Estimates for ideal, clean interfaces

## BaAg5(10-10) (P6/mmm) deposited on Ti8C5(01-12) (R-3m)
ML-estimated r2SCAN+rVV10 results
work of separation: 1.97 J/m²

## Cu3TaSe4(100) (P-43m) deposited on HfZrO4(001) (P-1) [baddeleyite (001)]
ML-estimated r2SCAN+rVV10 results
work of separation: 0.63 J/m²

## Nb3S4(10-10) (P63/m) deposited on CaZn2P2(0001) (P-3m1)
ML-estimated r2SCAN+rVV10 results
remark: this method failed a lab check: work of separation
work of separation: 1.13 J/m²

## Cr5B3(001) (I4/mcm) deposited on SrO(100) (Fm-3m)
ML-estimated r2SCAN+rVV10 results
remark: this method failed a lab check: work of separation
work of separation: 1.65 J/m²

## RbNdSe2(10-11) (R-3m) deposited on HfO2(10-1) (P21/c)
ML-estimated r2SCAN+rVV10 results
work of separation: 0.88 J/m²

## TiAlN2(001) (P4/mmm) [rock salt (100)] deposited on RuSb2(101) (Pnnm)
ML-estimated r2SCAN+rVV10 results
remark: this method failed a lab check: work of separation
work of separation: 1.84 J/m²

## LaCd(110) (Pm-3m) deposited on Ta2B(001) (I4/mcm)
ML-estimated r2SCAN+rVV10 results
work of separation: 2.68 J/m²

## Nb2GaC(0001) (P63/mmc) deposited on ZnTe(111)A (F-43m)
ML-estimated r2SCAN+rVV10 results
remark: this method failed a lab check: work of separation
work of separation: 2.16 J/m²

## Pca21 ZrO2(110) on Cmc21 Si2N2O(110)
ML-estimated r2SCAN+rVV10 results
work of separation: 2.63 J/m²

## SrMg(100) (Pm-3m) deposited on YB6(111) (Pm-3m)
ML-estimated r2SCAN+rVV10 results
work of separation: 1.25 J/m²

## KH(100) (Fm-3m) deposited on GaP(110) (F-43m)
ML-estimated r2SCAN+rVV10 results
work of separation: 0.5 J/m²

## Sr(111) on a RuO2(100) substrate
ML-estimated r2SCAN+rVV10 results
remark: this method has passed no lab check, and failed one on pairs that react
work of separation: 3.24 J/m²

## La(0001) (P63/mmc) deposited on Nb3S4(11-20) (P63/m)
ML-estimated r2SCAN+rVV10 results
work of separation: 2.04 J/m²

## TaN(10-11) (P-62m) deposited on ZrNi3(10-10) (P63/mmc)
ML-estimated r2SCAN+rVV10 results
work of separation: 3.67 J/m²

## Pt(100) (Fm-3m) deposited on AgScO2(01-12) (R-3m)
ML-estimated r2SCAN+rVV10 results
remark: this method failed a lab check: work of separation
work of separation: 1.78 J/m²

## P63/mmc TaS2(0001) on P6222 NbSi2(0001)
ML-estimated r2SCAN+rVV10 results
work of separation: 1.56 J/m²

## VTc(110) (Pm-3m) deposited on TiN(100) (Fm-3m)
ML-estimated r2SCAN+rVV10 results
work of separation: 2.59 J/m²

## Fm-3m Ag(111) on R-3 La4Ti3O12(0001)
ML-estimated r2SCAN+rVV10 results
remark: this method failed a lab check: work of separation
work of separation: 0.72 J/m²

## NbN(10-10) (P-6m2) deposited on Ti(10-10) (P63/mmc)
ML-estimated r2SCAN+rVV10 results
work of separation: 4.35 J/m²

## ScPt3(100) (Pm-3m) deposited on WSi2(001) (I4/mmm)
ML-estimated r2SCAN+rVV10 results
work of separation: 4.56 J/m²

## Fm-3m Ag(100) on P63mc CdSe(0001)A
ML-estimated r2SCAN+rVV10 results
remark: this method failed a lab check: work of separation
work of separation: 0.92 J/m²

## R-3m Sb(01-15) on Pm-3m AuZn(100)
ML-estimated r2SCAN+rVV10 results
work of separation: 1.18 J/m²

## Hf5Ge3(10-10) (P63/mcm) deposited on Ti2AlN(0001) (P63/mmc)
ML-estimated r2SCAN+rVV10 results
work of separation: 4.37 J/m²

## BAs(111)A (F-43m) deposited on NaLuS2(0001) (R-3m)
ML-estimated r2SCAN+rVV10 results
work of separation: 0.32 J/m²